# Neural-network predictions for known or invented materials (not simulated directly)

bilayer SrBi2O4 / ML-r²SCAN+rVV10 (remark: this method failed a lab check) / reversible work of separation per unit interface area 0.35 J/m²
bilayer Cu2WS4 / ML-r²SCAN+rVV10 (remark: this method failed a lab check) / reversible work of separation per unit interface area 0.27 J/m²